Machine-learning estimates, not calculations

sapphire (Al2O3), S substituting for O with the Se-on-O substitution as its nearest neighbour by estimated HSE06 => pair binding energy for a Fermi level at mid-gap 0.3 eV
monoclinic ZrO2, I atom occupying an O site beside Ga at a Zr site by estimated HSE06 => energy released by the reaction Ga_Zr(0) + I_O(+2) → Ga_Zr–I_O(+2) 2.16 eV
Si2N2O (space group Cmc21), nearest-neighbor pair of a Cl atom at an interstitial site and Cd on the Si site by ML-predicted HSE06 => binding energy of the +1 complex 1.08 eV
monoclinic Ga2O3, nearest-neighbour pair of a single Si atom replacing Ga and the Fe_Ga substitutional defect by ML-HSE06 => neutral-state association energy 0.86 eV
2H-MoS2, Al on Mo's site next to Sn on Mo's site by ML-estimated HSE06 => defect-pair binding energy for Al_Mo(-2) + Sn_Mo(-1) → Al_Mo–Sn_Mo(-3) -0.31 eV
diamond cubic Si (space group Fd-3m), Ag on Si's site next to interstitial C by surrogate HSE06 => binding energy in the neutral charge state 1.44 eV
rhombohedral perovskite LaAlO3, nearest-neighbor pair of Na at an Al site and Ga on the La site by ML-predicted HSE06 => binding energy (positive if they attract) (Fermi level at the valence band's top) 0.83 eV
4H-SiC, V_Si-Cu_i pair by ML-predicted HSE06 => binding energy with pair and constituents neutral 4.42 eV
2H-WS2 (space group P63/mmc), F interstitial and Sr at a site normally held by W on neighbouring sites by ML-HSE06 => binding energy (positive if they attract) (Sr_W(0) + F_i(-1) + h⁺ → Sr_W–F_i(0)) 1.18 eV
MgO (space group Fm-3m), extra N atom between lattice sites directly beside a single Ga atom replacing Mg by ML-HSE06 => binding energy (positive if they attract) (Ga_Mg(+1) + N_i(-1) → Ga_Mg–N_i(0)) 0.87 eV
cassiterite (SnO2), Zn replacing a Sn atom beside Hf replacing a Sn atom by estimated HSE06 => binding energy of the pair in charge state -1 0.51 eV
wurtzite GaN, Li substituting for Ga next to a V_Ga vacancy by surrogate HSE06 => neutral-state association energy 1.85 eV
diamond, Be substituting for C paired with one Co atom in an interstitial position at nearest-neighbour distance by ML-estimated HSE06 => fixed-charge binding energy for Be_C(0) + Co_i(+1) → Be_C–Co_i(+1) 2.59 eV
hafnon, HfSiO4, substitutional Y on the Si site and one F atom in an interstitial position side by side by ML-predicted HSE06 => binding energy (attraction positive) for Y_Si(-1) + F_i(-1) → Y_Si–F_i(-2) 0.31 eV
monoclinic HfO2, F at a site normally held by O and interstitial Li side by side by surrogate HSE06 => binding energy (positive if they attract) (F_O(+1) + Li_i(-1) → F_O–Li_i(0)) 0.62 eV
β-Si3N4 (space group P63/m), Zr in place of one Si atom next to interstitial C by ML-HSE06 => binding energy of the pair in charge state +1 0.64 eV
wurtzite AlN (space group P63mc), nearest-neighbour pair of the Cd-on-Al substitution and Ca at a site normally held by Al by estimated HSE06 => neutral complex dissociation energy 0.29 eV
BN (space group F-43m), Ta on B's site next to interstitial C by ML-predicted HSE06 => equilibrium binding energy at mid-gap 2.01 eV
zinc-blende InP, one Na atom in place of a host In atom next to the Sc-on-In substitution by ML-estimated HSE06 => E_B (neutral) 0.11 eV
rutile GeO2 (space group P42/mnm), N on O's site next to interstitial vanadium (V, which isn't a vacancy) by ML-estimated HSE06 => binding energy (positive = bound) for (N_O–vanadium_i) (q = +3) formed from N_O (q = 0) + vanadium_i (q = +3) 0.45 eV
bixbyite Y2O3, Y vacancy and one Ga atom in place of a host Y atom side by side by ML-predicted HSE06 => complex binding energy for total charge -1 1.03 eV
cubic In2O3, As atom occupying an O site next to Si substituting for In by ML-HSE06 => binding energy (positive if they attract) (As_O(+3) + Si_In(+1) → As_O–Si_In(+4)) 0.83 eV
wurtzite ZnO, one F atom in an interstitial position directly beside the O monovacancy by ML-HSE06 => binding energy (positive if they attract) (Fermi level at the valence band's top) 1.09 eV
α-quartz SiO2 (space group P3221), substitutional B on the Si sublattice next to a Si vacancy by estimated HSE06 => binding energy of the -1 complex 0.84 eV